Surrogate-model predictions

surrogate HSE06 gives iron at an aluminum site beside boron replacing an aluminum atom in wurtzite AlN in P63mc (remark: shallow levels aren't counted) a 0/-1 charge-state transition energy above the VBM of 3.3 eV.
ML-estimated HSE06 predicts that the Se_C-Ti_Si complex in 4H-SiC in P63mc (remark: shallow levels aren't counted) has a thermodynamic +2/+1 level above the valence band of 1.86 eV.
estimated HSE06 gives Ca on In's site next to Li on In's site in zinc-blende InP (remark: shallow levels aren't counted) a E(-1/-2) − E_VBM of 0.52 eV.
ML-HSE06 gives magnesium replacing a hafnium atom paired with a Co_i interstitial in monoclinic HfO2 (remark: shallow levels aren't counted) a transition level above valence band (+1/0) of 2.08 eV.